- La4Mg15WN20 (P4/m, No. 83): ML-r2SCAN formation energy -0.94 eV per atom
- cubic LiAlGe(110) contacted by cubic Pd(110): ML-r2SCAN+rVV10 with HSE06 band edges (remark: this method failed a lab check) electron barrier 0.34 eV